Estimated by a model fitted to DFT

Task: estimate the estimated r2SCAN+rVV10 result for a film of Cmcm La3TaO7(001) on Fm-3m BaF2(111).
Answer: ideal work of separation 0.91 J/m²

Q: What does estimated r2SCAN+rVV10 give for Pm-3m MgAu(110) on Pnma Ca3SiO(100) (remark: this method failed a lab check: work of separation)?
A: The ideal work of separation is 1.09 J/m².

Task: estimate the estimated r2SCAN+rVV10 result for a film of C2/m TaAs2(20-1) on R-3m RbDyO2(10-11) (remark: this method failed a lab check: work of separation).
Answer: ideal work of separation 0.71 J/m²

Q: What does estimated r2SCAN+rVV10 give for a film of P4/mbm Ta3B2(100) on P63/mmc Ti(10-11)?
A: The ideal work of separation is 4.69 J/m².

Task: estimate the estimated r2SCAN+rVV10 result for R-3m PtCoO2(11-20) on P3121 BiPO4(10-10) (remark: this method failed a lab check: work of separation).
Answer: ideal work of separation 1.06 J/m²

Task: estimate the estimated r2SCAN+rVV10 result for Sr(111)/CaMoO4(001) (remark: this method failed a lab check: a work of adhesion's change between two substrates).
Answer: ideal work of separation 1.14 J/m²

Task: estimate the estimated r2SCAN+rVV10 result for a film of Pm-3m TlBr(110) on R-3c IrF3(01-12).
Answer: ideal work of separation 1.16 J/m²

Task: estimate the estimated r2SCAN+rVV10 result for a film of I41/amd Mo2N(001) on Pnnm CaBr2(100) (remark: this method failed a lab check: work of separation).
Answer: ideal work of separation 0.61 J/m²

Task: estimate the estimated r2SCAN+rVV10 result for a film of P2/c GdTaO4(001) on Cmcm Ta3N5(110).
Answer: ideal work of separation 1.52 J/m²

Q: What does estimated r2SCAN+rVV10 give for C2/m BaBiO3(10-1) on Fm-3m Cs2GeF6(110)?
A: The ideal work of separation is 0.71 J/m².

Task: estimate the estimated r2SCAN+rVV10 result for Hf(0001) on Hf-ended SrHfO3(010) (orthorhombic perovskite structure) (remark: this method failed a lab check: a work of adhesion's change between two substrates).
Answer: ideal work of separation 1.97 J/m²

Task: estimate the estimated r2SCAN+rVV10 result for a film of Cmcm Hf3AlN(010) on Cmcm InI(001) (remark: this method failed a lab check: work of separation).
Answer: ideal work of separation 1.83 J/m²

Task: estimate the estimated r2SCAN+rVV10 result for P-62m TaN(11-20) on I-42d AgGaS2(101) (remark: this method failed a lab check: work of separation).
Answer: ideal work of separation 0.74 J/m²

Q: What does estimated r2SCAN+rVV10 give for a film of Pm-3m SrTiO3(100) on P21/m HfSe3(101)?
A: The ideal work of separation is 0.47 J/m².

Task: estimate the estimated r2SCAN+rVV10 result for a film of P63/mcm Zr5Al3C(10-10) on Pm-3m ScPd3(110).
Answer: ideal work of separation 3.91 J/m²

Q: What does estimated r2SCAN+rVV10 give for a film of P63/mmc RhTe(10-11) on Fm-3m Al(110)?
A: The ideal work of separation is 2.78 J/m².

Task: estimate the estimated r2SCAN+rVV10 result for a film of Fm-3m TaC(100) on I4/mmm TiH2(112).
Answer: ideal work of separation 2.15 J/m²

Q: What does estimated r2SCAN+rVV10 give for a film of Pm-3m TiRe(111) on Fd-3m LiGa(100)?
A: The ideal work of separation is 3.49 J/m².

Task: estimate the estimated r2SCAN+rVV10 result for a film of Pm-3m ZrIr3(111) on P-6m2 WC(10-10).
Answer: ideal work of separation 4.95 J/m²

Task: estimate the estimated r2SCAN+rVV10 result for a film of P63/mmc Cr2AlC(0001) on Pmmn TaNi3(001).
Answer: ideal work of separation 5.27 J/m²

Task: estimate the estimated r2SCAN+rVV10 result for P3121 BaZnO2(01-12) on Fm-3m Li2S(110).
Answer: ideal work of separation 0.97 J/m²

Task: estimate the estimated r2SCAN+rVV10 result for a film of P63/mmc NiAs(10-10) on R-3m B6P(10-11) (remark: this method failed a lab check: work of separation).
Answer: ideal work of separation 2.61 J/m²

Q: What does estimated r2SCAN+rVV10 give for a film of Im-3m W(111) on P63/mmc Ti2GaN(0001)?
A: The ideal work of separation is 4.59 J/m².

Q: What does estimated r2SCAN+rVV10 give for P42/mnm SnO2(100) on R-3m Sr2NI(10-11)?
A: The ideal work of separation is 1 J/m².

Q: What does estimated r2SCAN+rVV10 give for Pm-3n Nb3Ge(100) on R-3c Ga2O3(01-12) (remark: this method failed a lab check: work of separation)?
A: The ideal work of separation is 3.07 J/m².

Q: What does estimated r2SCAN+rVV10 give for a film of I4/mcm Nb5Ge3(110) on I-4 Ti3Ge(110)?
A: The ideal work of separation is 4.05 J/m².

Task: estimate the estimated r2SCAN+rVV10 result for V(110) on TaN-ended TaN(10−11) (tungsten carbide structure) (remark: this method has passed no lab check, and failed one on pairs that react).
Answer: ideal work of separation 4.95 J/m²

Task: estimate the estimated r2SCAN+rVV10 result for Al(001)/RhSi(110) (remark: this method has passed no lab check, and failed one on pairs that react).
Answer: ideal work of separation 2.27 J/m²

Task: estimate the estimated r2SCAN+rVV10 result for Pnma PdSi(011) on P63/mmc Ru(10-10).
Answer: ideal work of separation 3.86 J/m²

Task: estimate the estimated r2SCAN+rVV10 result for Fm-3m Pd(111) on Fd-3m ZnAl2O4(111) (remark: this method failed a lab check: work of separation).
Answer: ideal work of separation 2.52 J/m²

Task: estimate the estimated r2SCAN+rVV10 result for P63/mcm Zr5Si3(0001) on P-3m1 SrMg2As2(0001) (remark: this method failed a lab check: work of separation).
Answer: ideal work of separation 2.31 J/m²

Q: What does estimated r2SCAN+rVV10 give for a film of I4/mmm WSi2(001) on Pa-3 PdSb2(110)?
A: The ideal work of separation is 2.22 J/m².